Neural-network predictions for possibly hypothetical materials

ML-r2SCAN run on Mg2PdIn6 [P-3m1] finished: S-wave velocity VS = 1.25 km s⁻¹
ML-r2SCAN run on Cr1 Pt1 Rh4 [Cmmm] finished: S-wave velocity VS = 3.32 km s⁻¹
ML-r2SCAN run on Au1 Hf1 Zr1 [P4/mmm] finished: S-wave velocity VS = 2.11 km s⁻¹
ML-r2SCAN+rVV10 run on C26H22Na3P8O10 [P-1] finished: S-wave velocity VS = 2.19 km s⁻¹
ML-r2SCAN run on Fe3 Ni2 Pt2 [C2/m] finished: S-wave velocity VS = 2.31 km s⁻¹
ML-r2SCAN+rVV10 run on Bi2 Se1 Th3 [P-3m1] finished: S-wave velocity VS = 1.81 km s⁻¹
ML-r2SCAN run on In1 Ir1 Sn1 Zn1 [Amm2] finished: S-wave velocity VS = 2.03 km s⁻¹
ML-r2SCAN run on Ca1 Ga6 Ge1 [P4/mmm] finished: S-wave velocity VS = 1.77 km s⁻¹
ML-r2SCAN run on Fe16 Nb8 Sc1 Ti2 Zn6 [R3m] finished: S-wave velocity VS = 3.10 km s⁻¹
ML-r2SCAN+U run on Cr1 O4 Rh1 [P-6m2] finished: S-wave velocity VS = 4.06 km s⁻¹
ML-r2SCAN run on Cr1 Mo2 V1 [F-43m] finished: S-wave velocity VS = 3.35 km s⁻¹
ML-r2SCAN run on Ca2 Pd1 Rh4 Sn3 [P-4m2] finished: S-wave velocity VS = 1.85 km s⁻¹
ML-r2SCAN+rVV10 run on Cl9 K3 Lu2 [R-3c] finished: S-wave velocity VS = 1.55 km s⁻¹
ML-r2SCAN run on V2MoIr [P4/nmm] finished: S-wave velocity VS = 3.07 km s⁻¹
ML-r2SCAN run on Ga1 Ir6 Si1 [P4/mmm] finished: S-wave velocity VS = 2.71 km s⁻¹
ML-r2SCAN run on In4 Ir4 La3 [Immm] finished: S-wave velocity VS = 1.58 km s⁻¹